V₃Ge (100) (Pm3̄n)/tetraindium triselenide (010) (Pnnm) Schottky contact
functional: ML-r²SCAN+rVV10 with HSE06 band edges
remark: this method failed a lab check
barrier height ΦBn: 0.16 eV

molybdenum dioxide (100) (P4₂/mnm)/calcium orthogermanate (101) (Pnma) Schottky contact
functional: ML-r²SCAN+rVV10 with HSE06 band edges
remark: this method failed a lab check
barrier height ΦBn: 3.41 eV

chromium monoboride (010) (Cmcm)/lanthanum rhodate (001) (Pnma) Schottky contact
functional: ML-r²SCAN+rVV10 with HSE06 band edges
remark: this method failed a lab check
barrier height ΦBn: 0.87 eV

Pnma Ni3B(010) on Pnma SrTa2O6(100)
functional: ML-r²SCAN+rVV10 with HSE06 band edges
remark: this method failed a lab check
barrier height ΦBn: 0.54 eV